Estimated by a model fitted to DFT

Calculations on Pnma Ni2Si(001) on R-3m MgCN2(11-20) with surrogate r2SCAN+rVV10 (remark: this method failed a lab check: work of separation) yield a work of separation of 0.99 J/m². With surrogate r2SCAN+rVV10, we obtain for I4/mcm CuAl2(110) deposited on Pnma PbBr2(001) (remark: this method failed a lab check: work of separation) a work of separation of 0.67 J/m². With surrogate r2SCAN+rVV10, we obtain for Pnma PtGe(001) deposited on Pm-3m BaSnO3(100) (remark: this method failed a lab check: work of separation) a work of separation of 1.53 J/m². Calculations on Im-3m Cr(111) deposited on Pm-3m LaPb3(100) with surrogate r2SCAN+rVV10 yield a work of separation of 2.12 J/m². Calculations on Fd-3m Fe3O4(100) deposited on P-3m1 CaMg2N2(0001) with surrogate r2SCAN+rVV10 (remark: this method failed a lab check: work of separation) yield a work of separation of 1.88 J/m². Calculations on P63/mmc Co(10-10) on F-43m TiCoSb(110) with surrogate r2SCAN+rVV10 (remark: this method failed a lab check: work of separation) yield a work of separation of 3.38 J/m². With surrogate r2SCAN+rVV10, we obtain for Pm-3m Cu3Au(111) on P63/mcm Sc5Si3(0001) a work of separation of 2.74 J/m². Calculations on R-3m Bi(0001) deposited on Pnma Pt3Ge2(100) with surrogate r2SCAN+rVV10 yield a work of separation of 1.39 J/m². With surrogate r2SCAN+rVV10, we obtain for Pm-3m VIr3(100) deposited on P42/nmc ZrO2(100) (remark: this method failed a lab check: work of separation) a work of separation of 2.4 J/m². With surrogate r2SCAN+rVV10, we obtain for P63/mmc Ho(0001) deposited on Im-3m W(110) a work of separation of 3.67 J/m². Calculations on Im-3m Fe(110) deposited on Pnma SrCaGe(100) with surrogate r2SCAN+rVV10 (remark: this method failed a lab check: work of separation) yield a work of separation of 1.18 J/m². Calculations on Fm-3m KF(100) deposited on Fm-3m Cs2PtCl6(111) with surrogate r2SCAN+rVV10 yield a work of separation of 0.24 J/m².